Machine-learning estimates, not calculations

Compound	Symmetry	Case	Method	Remark	Result
alpha-quartz SiO2	P3221	Hf on Si's site next to Na on Si's site	ML-predicted DFT-HSE06	shallow levels aren't counted	transition level above valence band (-1/-2) 3.97 eV
HfO2	Pca21	Ba on Hf's site next to interstitial N	surrogate DFT-HSE06	shallow levels aren't counted	transition level above valence band (0/-1) 2.27 eV
monoclinic Ga2O3	-	gallium-site vacancy neighboring interstitial beryllium	surrogate DFT-HSE06	shallow levels aren't counted	transition level above valence band (0/-1) 1.71 eV
α-GaN	-	oxygen atom occupying a nitrogen lattice site neighboring interstitial gallium	estimated DFT-HSE06	shallow levels aren't counted	transition level above valence band (+4/+2) 1.2 eV
bixbyite In2O3	-	interstitial chlorine neighboring interstitial vanadium	surrogate DFT-HSE06	shallow levels aren't counted	transition level above valence band (+3/+2) 1.9 eV
alpha-Al2O3	-	gallium atom occupying an oxygen lattice site neighboring a titanium atom occupying an aluminum lattice site	ML-DFT-HSE06	shallow levels aren't counted	transition level above valence band (-1/-2) 6.36 eV
wurtzite AlN	-	tantalum atom occupying an aluminum lattice site neighboring a tellurium atom occupying a nitrogen lattice site	ML-predicted DFT-HSE06	shallow levels aren't counted	transition level above valence band (+2/+1) 3.39 eV
HfZrO4	Pc	La on Hf's site next to interstitial Co, an ordered alloy	ML-estimated DFT-HSE06	shallow levels aren't counted	transition level above valence band (+1/0) 2.87 eV
rutile SnO2	P42/mnm	vacancy of Sn next to interstitial vanadium (V, which isn't a vacancy)	ML-predicted DFT-HSE06	shallow levels aren't counted	transition level above valence band (+2/+1) 1.03 eV
sinoite (Si2N2O)	-	germanium atom occupying a silicon lattice site neighboring a sulfur atom occupying a nitrogen lattice site	ML-estimated DFT-HSE06	shallow levels aren't counted	transition level above valence band (+1/-1) 4.01 eV
rhombohedral perovskite AlLaO3	-	carbon atom occupying a lanthanum lattice site neighboring a chlorine atom occupying an oxygen lattice site	ML-estimated DFT-HSE06	shallow levels aren't counted	transition level above valence band (-2/-3) 4.71 eV
monoclinic ZrO2	#14	carbon atom occupying an oxygen lattice site neighboring a tungsten atom occupying a zirconium lattice site	ML-estimated DFT-HSE06	shallow levels aren't counted	transition level above valence band (+8/+6) 1.77 eV